| Formula | Functional | Interface energy [J/m²] |
|---|---|---|
| film of CoGa on AlN (10-10) | ML-DFT-r2SCAN | 1.95 |
| Sc2Sb on diamond(001) | ML-DFT-r2SCAN | 2.84 |
| film of HfNi2Ga on AlSb (110) | ML-DFT-r2SCAN | 0.56 |
| film of NiSb2 on Si (111), with As segregated at the interface | ML-DFT-r2SCAN | 0.49 |
| film of GdSi2 on InGaP2 (110) | ML-DFT-r2SCAN | -0.38 |
| film of LaZn on Si (100), with Bi segregated at the interface | ML-DFT-r2SCAN | -0.47 |
| Hf5Si3 on InAlP2(001) | ML-DFT-r2SCAN | 0.09 |
| CoSn2 on Cd2SeTe(001) | ML-DFT-r2SCAN | 0.47 |